Machine-learning estimates, not calculations

| Compound | Theory | Remark | Interfacial work of separation [J m⁻²] |
|---|---|---|---|
| cubic NbC(100)/β-Mn-type Mo3Al2C(100) stack | surrogate r2SCAN+rVV10 | - | 3.2 |
| Pbcn W2C(010) on P42/nmc HfO2(100) | surrogate r2SCAN+rVV10 | this method failed a lab check: work of separation | 2.5 |
| trigonal PtSe2(0001)/rhombohedral MgPSe3(0001) stack | surrogate r2SCAN+rVV10 | this method failed a lab check: work of separation | 0.3 |
| face-centered cubic Pt(100)/cubic Rb2O(111) stack | surrogate r2SCAN+rVV10 | this method failed a lab check: work of separation | 0.9 |
| I4/mmm HfH2(112) on C2/m Nb2Se(100) | surrogate r2SCAN+rVV10 | - | 1.9 |
| cubic Nb3Sn(100)/tetragonal SnO2(110) stack | surrogate r2SCAN+rVV10 | this method failed a lab check: work of separation | 2.5 |
| orthorhombic Ru2Si(001)/cubic TiC(100) stack | surrogate r2SCAN+rVV10 | - | 3 |
| cubic NiAl(110)/palmierite-type Ba3V2O8(01-12) stack | surrogate r2SCAN+rVV10 | this method failed a lab check: work of separation | 0.7 |
| F-43m LiAlSi(100) on R-3m CuFeO2(01-12) | surrogate r2SCAN+rVV10 | - | 1.6 |
| cubic ThO2(111)/sillenite-type Bi12SiO20(110) stack | surrogate r2SCAN+rVV10 | - | 0.7 |
| cubic CdF2(111)/rhombohedral RbDyS2(11-20) stack | surrogate r2SCAN+rVV10 | - | 1.1 |
| hexagonal Zr5Si3(0001)/trigonal SrMg2As2(0001) stack | surrogate r2SCAN+rVV10 | this method failed a lab check: work of separation | 2.3 |